Estimated by a model fitted to DFT

{"formula": "YIr2 (100) (Fd-3m) deposited on LaCuO3 (11-20) (R-3c)", "xc": "estimated r²SCAN+rVV10", "work per unit area to separate the interface into two free surfaces [J m⁻²]": 3.8}
{"formula": "RbLuO2 (0001) (R-3m) deposited on YPO4 (100) (I4_1/amd)", "xc": "estimated r²SCAN+rVV10", "work per unit area to separate the interface into two free surfaces [J m⁻²]": 0.5}
{"formula": "Ni3N (0001) (P6_322) deposited on CoAl (111) (Pm-3m)", "xc": "estimated r²SCAN+rVV10", "work per unit area to separate the interface into two free surfaces [J m⁻²]": 4.4}
{"formula": "P63/mmc Os(0001) on Fm-3m PbTe(100)", "xc": "estimated r²SCAN+rVV10", "remark": "this method failed a lab check: work of separation", "work per unit area to separate the interface into two free surfaces [J m⁻²]": 1.9}
{"formula": "Ir2Si (001) (Pnma) deposited on Co2B (101) (I4/mcm)", "xc": "estimated r²SCAN+rVV10", "work per unit area to separate the interface into two free surfaces [J m⁻²]": 4.1}
{"formula": "NbB (010) (Cmcm) deposited on MgTa2O6 (100) (P4_2/mnm)", "xc": "estimated r²SCAN+rVV10", "remark": "this method failed a lab check: work of separation", "work per unit area to separate the interface into two free surfaces [J m⁻²]": 2.1}
{"formula": "P4/mmm FeNi(100) on P42/mnm TiO2(110)", "xc": "estimated r²SCAN+rVV10", "remark": "this method failed a lab check: work of separation", "work per unit area to separate the interface into two free surfaces [J m⁻²]": 1.9}
{"formula": "P-3m1 Sm2O2S(0001) on P63/mmc K3Sb(0001)", "xc": "estimated r²SCAN+rVV10", "work per unit area to separate the interface into two free surfaces [J m⁻²]": 0.3}
{"formula": "P63/mmc Zr(10-11) on C2/m MgV2O6(001)", "xc": "estimated r²SCAN+rVV10", "remark": "this method failed a lab check: work of separation", "work per unit area to separate the interface into two free surfaces [J m⁻²]": 3.5}
{"formula": "I4/mmm WSi2(001) on Pnma BaBr2(101)", "xc": "estimated r²SCAN+rVV10", "remark": "this method failed a lab check: work of separation", "work per unit area to separate the interface into two free surfaces [J m⁻²]": 0.5}
{"formula": "LaPd3 (100) (Pm-3m) deposited on ZrSe3 (001) (P2_1/m)", "xc": "estimated r²SCAN+rVV10", "remark": "this method failed a lab check: work of separation", "work per unit area to separate the interface into two free surfaces [J m⁻²]": 1.6}
{"formula": "CaPtO3 (110) (Cmcm) deposited on Cu2O (110) (Pn-3m)", "xc": "estimated r²SCAN+rVV10", "work per unit area to separate the interface into two free surfaces [J m⁻²]": 1.9}
{"formula": "Ag2GeS3 (010) (Cmc2_1) deposited on TlInS2 (0001) (P6_3/mmc)", "xc": "estimated r²SCAN+rVV10", "work per unit area to separate the interface into two free surfaces [J m⁻²]": 0.4}
{"formula": "Mo2C (101) (Pbcn) deposited on In (001) (I4/mmm)", "xc": "estimated r²SCAN+rVV10", "work per unit area to separate the interface into two free surfaces [J m⁻²]": 2.5}
{"formula": "CoSi2 (111) (Fm-3m) deposited on TiSe (10-10) (P6_3/mmc)", "xc": "estimated r²SCAN+rVV10", "work per unit area to separate the interface into two free surfaces [J m⁻²]": 1.4}
{"formula": "NbGa3 (001) (I4/mmm) deposited on InAs (100) (F-43m)", "xc": "estimated r²SCAN+rVV10", "remark": "this method failed a lab check: work of separation", "work per unit area to separate the interface into two free surfaces [J m⁻²]": 2.1}
{"formula": "ZrRu (110) (Pm-3m) deposited on Ta (111) (Im-3m)", "xc": "estimated r²SCAN+rVV10", "work per unit area to separate the interface into two free surfaces [J m⁻²]": 4}
{"formula": "TaMoN (001) (P4/nmm) deposited on Ni3Sn4 (001) (C2/m)", "xc": "estimated r²SCAN+rVV10", "work per unit area to separate the interface into two free surfaces [J m⁻²]": 1.7}
{"formula": "HfSe3 (001) (P2_1/m) deposited on CsICl2 (01-12) (R-3m)", "xc": "estimated r²SCAN+rVV10", "work per unit area to separate the interface into two free surfaces [J m⁻²]": 0.2}
{"formula": "TiO (201) (C2/m) deposited on Li2S (110) (Fm-3m)", "xc": "estimated r²SCAN+rVV10", "remark": "this method failed a lab check: work of separation", "work per unit area to separate the interface into two free surfaces [J m⁻²]": 1}
{"formula": "TiN (001)/molybdenum disilicide-structured WSi2 (110) interface", "xc": "estimated r²SCAN+rVV10", "remark": "this method has passed no lab check, and failed one on pairs that react", "reversible work per unit area to separate the interface into two free surfaces [J m⁻²]": 2}
{"formula": "Pmmn TaNi3(010) on Fm-3m TbTe(100)", "xc": "estimated r²SCAN+rVV10", "work per unit area to separate the interface into two free surfaces [J m⁻²]": 2.9}
{"formula": "Pnnm Ti2Se(100) on Fm-3m DyH2(110)", "xc": "estimated r²SCAN+rVV10", "work per unit area to separate the interface into two free surfaces [J m⁻²]": 1.8}
{"formula": "Ti3AlC2 (0001) (P6_3/mmc) deposited on SrMg (111) (Pm-3m)", "xc": "estimated r²SCAN+rVV10", "work per unit area to separate the interface into two free surfaces [J m⁻²]": 2.2}
{"formula": "ZrRh3 (100) (Pm-3m) deposited on MgF2 (110) (P4_2/mnm)", "xc": "estimated r²SCAN+rVV10", "remark": "this method failed a lab check: work of separation", "work per unit area to separate the interface into two free surfaces [J m⁻²]": 0.9}
{"formula": "Ag (111) (Fm-3m) deposited on KMgF3 (100) (Pm-3m)", "xc": "estimated r²SCAN+rVV10", "remark": "this method failed a lab check: work of separation", "work per unit area to separate the interface into two free surfaces [J m⁻²]": 0.5}
{"formula": "PtCoO2 (11-20) (R-3m) deposited on Mg (0001) (P6_3/mmc)", "xc": "estimated r²SCAN+rVV10", "work per unit area to separate the interface into two free surfaces [J m⁻²]": 2.8}
{"formula": "ScSe (100) (Fm-3m) deposited on ZnSe2 (100) (Pa-3)", "xc": "estimated r²SCAN+rVV10", "remark": "this method failed a lab check: work of separation", "work per unit area to separate the interface into two free surfaces [J m⁻²]": 1.9}
{"formula": "Fm-3m HfC(100) on P42/mnm ZnF2(100)", "xc": "estimated r²SCAN+rVV10", "remark": "this method failed a lab check: work of separation", "work per unit area to separate the interface into two free surfaces [J m⁻²]": 1.3}
{"formula": "CoSi (110) (P2_13) deposited on Li2Te (110) (Fm-3m)", "xc": "estimated r²SCAN+rVV10", "remark": "this method failed a lab check: work of separation", "work per unit area to separate the interface into two free surfaces [J m⁻²]": 0.9}
{"formula": "ScGe (001) (Cmcm) deposited on LaZn (110) (Pm-3m)", "xc": "estimated r²SCAN+rVV10", "work per unit area to separate the interface into two free surfaces [J m⁻²]": 1.9}
{"formula": "TiAl (101) (P4/mmm) deposited on NdOCl (001) (P4/nmm)", "xc": "estimated r²SCAN+rVV10", "remark": "this method failed a lab check: work of separation", "work per unit area to separate the interface into two free surfaces [J m⁻²]": 0.5}